# Predictions of a model fitted to DFT for real and hypothetical materials

## Bi₁₄Mo₅O₃₆ (C2, monoclinic), Cu at an interstitial site
an ML model of the study of a defect (r²SCAN, against HSE06's band edges) results
remark: further charges may be stable
ΔHf of the defect at EF = E_VBM + Eg/2 in its most favorable growth limit: 0.94 eV

## Pb₄SeTe₃ (Pm-3m, cubic)
ML-r²SCAN results
electronic dielectric constant: 23.7

## Rb₂TcBr₆ (Fm-3m, cubic)
ML-r²SCAN results
electronic part of the relative permittivity at the r²SCAN level: 3.75

## Pb(111) on TiN(110) (rock salt structure)
ML-r²SCAN+rVV10 results
remark: this method failed a lab check
interface separation energy: 1.65 J/m²

## ScMnGe (P4/mmm, tetragonal), (100) slab
ML-r²SCAN results
work function Φ: 3.76 eV

## a-SiO₂/a-HfO₂ interface with Ba–Tc oxide interlayer (cation ratio 75:25)
ML-r²SCAN results
remark: a learned potential made the glass; this method failed a lab check; the HfO2 is largely crystalline
threshold voltage shift ΔVth: -1.055 V

## Mn5In2Co5B4 (P21/c), neutral In vacancy, In-rich
ML-r²SCAN results
energy of formation: 1.20 eV

## a-Y₀.₅₅Nb₀.₃₉Si₀.₀₆Ox
ML-r²SCAN+rVV10 results
remark: a learned potential made the glass
Young's modulus (Y): 101 GPa

## Sr₃BaGa (Pm-3m, cubic)
ML-r²SCAN results
ħω_p: 1.81 eV

## Y₁₄HfIn₇Au₁₇ (P6/mmm, hexagonal)
ML-r²SCAN results
shear modulus μ: 38.1 GPa

## Fr₂Ba₃MnVS₇ (C2/c, monoclinic)
ML-r²SCAN and r²SCAN+rVV10 results
electronic dielectric constant: 4.95

## YOS (Cmce, orthorhombic)
ML-r²SCAN results
static εr: 14.0

## Zr₃Sc₅N₈ (R-3m, rhombohedral)
ML-r²SCAN results
shear modulus μ: 177 GPa

## InAs(110) covered by Sc₃In
ML-r²SCAN results
interface energy: -1.58 J/m²

## cubic BeSe(110) with a hexagonal Sc₅Ge₃(0001) overlayer
ML-r²SCAN+rVV10 with HSE06 band edges results
remark: this method failed a lab check
n-SBH: 0.93 eV

## Cs2UO4 (I4/mmm), Cs migration by the vacancy mechanism, charge: 1, path: the easiest
ML-HSE06 on a learned potential's paths results
migration barrier Em: 0.93 eV

## Ge₂S₃ (Pnma, orthorhombic), single S ↔ Ge site swap, charge: 0
ML-r²SCAN+rVV10 results
energy cost of swapping two nearby atoms: 2.89 eV

## RbYTe₂ (R-3m, rhombohedral)
ML-HSE results
predicted bandgap: 2.02 eV

## MgCa2O3 (Cmc21), neutral Ca vacancy, Ca-rich
ML-r²SCAN results
energy of formation: 8.96 eV

## KLi₃(NH₂)₄ (I-4, tetragonal)
ML-HSE results
predicted bandgap: 4.26 eV

## NaAuAs₂ (Pna2₁, orthorhombic)
ML-HSE results
E_f: -0.26 eV/atom

## Ti₀.₅₅Ca₀.₃₉W₀.₀₆ metallic glass
ML-r²SCAN results
remark: a learned potential made the glass; the modulus is about 15% above a fully relaxed glass's
Young's modulus (Y): 34.3 GPa

## Ti₆Ge₂N (P-3m1, trigonal), (21-30) slab
ML-r²SCAN results
work function Φ: 3.69 eV

## Hf₅Ga₂C₃ (R-3m, rhombohedral)
ML-r²SCAN results
remark: without LO-TO splitting
highest Γ-point phonon frequency: 622 1/cm

## MnInNbO₅ (P-1, triclinic), (010) slab
ML-r²SCAN+U results
IP: 5.97 eV

## Ag₂GaInSe₄ (I-4, tetragonal), Se vacancy defect
ML-r²SCAN+rVV10 with HSE06 band edges results
remark: further charges may be stable
(0/-) CTL above the VBM: 1.15 eV

## tetragonal AlInAs₂(100) [zincblende (110)]/cubic InP(100) heterojunction
ML-r²SCAN+rVV10 with HSE06 band edges results
valence band offset of AlInAs₂ with respect to InP: 0.24 eV

## ZrSi₅Pt₂ (P-4m2, tetragonal)
ML-r²SCAN results
ħω_p: 3.57 eV

## RbPrF₄ (Pnma, orthorhombic)
ML-r²SCAN results
remark: without LO-TO splitting
highest Γ-point phonon frequency: 412 1/cm

## K₃LiHf₂S₆ (C2/m, monoclinic), neutral Li vacancy defect, Li-rich conditions
ML-r²SCAN results
energy of formation: 3.78 eV

## tetragonal InGaP₂(112) [zincblende (110)] with a fcc Cu(111) overlayer, lattice match 3
ML-r²SCAN+rVV10 with HSE06 band edges results
remark: this method failed a lab check
n-SBH: 0.80 eV

## ZrNbSi (P4/nmm, tetragonal)
ML-r²SCAN results
shear modulus μ: 66 GPa